Output of a DFT surrogate for known or invented materials (not calculations).

Compound & Symmetry & System & Theory & IP [eV] \\
\hline
ZnFe2(SeO3)4 & Pc & (010) surface, from the bulk band edges & ML-HSE06 hybrid DFT & 8.41 \\
K2Ta2Ge5O16 & P42/mnm & (101) surface, from the bulk band edges & ML-r2SCAN+rVV10 & 6.81 \\